Surrogate-model predictions

| crystal | symmetry | system | method | result |
|---|---|---|---|---|
| monoclinic ZrO2 | P21/c, monoclinic | nitrogen atom occupying an oxygen lattice site complexed with a barium atom occupying a zirconium lattice site (NO–BaZr) | surrogate HSE06 | association energy (energy cost of separating the pair) for Fermi level at the host's own trapped hole's level 1 eV |
| hexagonal GaN | - | hydrogen interstitial defect complexed with a chromium interstitial defect (H_{i}–Cr_{i}) | ML-predicted HSE06 | association energy (energy cost of separating the pair) for Cr_{i}[0] + H_{i}[+] ⇌ (Cr_{i}-H_{i})[+] 1.25 eV |
| B4 ZnO | - | sulfur atom occupying an oxygen lattice site complexed with a molybdenum atom occupying a zinc lattice site (SO–MoZn) | estimated HSE06 | association energy (energy cost of separating the pair) for neutral pair from neutral constituents 0.13 eV |
| InGaZnO4 | P2/m, monoclinic | cobalt interstitial defect complexed with a scandium atom occupying a gallium lattice site (Co_{i}–Sc_{Ga}), alloy with ordered site occupancy | ML-estimated HSE06 | association energy (energy cost of separating the pair) for Fermi energy at the conduction band edge 0.14 eV |